Crystal	Symmetry	Case	Functional	Frequency below which heat is carried (50%) [cm-1]
Ge3Si2O(AsO4)6	Pc	at 300 K	ML-r2SCAN meta-GGA	51.5
SrCaLaSbO6	Pc	at 300 K	ML-r2SCAN meta-GGA	50.9
Sr4InAg7O16	P-1	at 300 K	ML-r2SCAN meta-GGA	46.3
TaCrF$_{6}$	P$\bar{1}$, triclinic	at 300 K	ML-r²SCAN+U	48.2
CuFeW2O8	C2/c	at 300 K	ML-r2SCAN meta-GGA	55.7
TbBi2O4I	P4/mmm	at 300 K	ML-r2SCAN meta-GGA	61.9
Ag$_{2}$Al$_{2}$Te$_{3}$Se	Cm, monoclinic	at 300 K	ML-r²SCAN+rVV10	23.2
Rb3BiO4	P-1	at 300 K	ML-r2SCAN meta-GGA	28.8
barium pyrovanadate	C2/m, monoclinic	at 300 K	ML-r2SCAN meta-GGA	45.7
SnGa$_{4}$Sb$_{2}$Te	I$\bar{4}$2m, tetragonal	at 300 K	ML-r²SCAN+rVV10	38.1
Mn$_{3}$PdO$_{7}$	R$\bar{3}$, rhombohedral	at 300 K	ML-r²SCAN+U	76.7
Cr$_{5}$Ta$_{3}$Ba$_{6}$GeO$_{23}$	P6$_{3}$/mmc, hexagonal	at 300 K	ML-r²SCAN+U	55.0
Ca4Mn3O7(BO3)	Pbcn	at 300 K	ML-r²SCAN+U	70.0
Mg$_{2}$LiF$_{5}$	Cmcm, orthorhombic	at 300 K	ML-r2SCAN meta-GGA	85.7
Sc$_{2}$MnSe$_{4}$	I$\bar{4}$2m, tetragonal	at 300 K	ML-r²SCAN+rVV10	37.9
SrCa4F10	R-3	at 300 K	ML-r2SCAN meta-GGA	71.0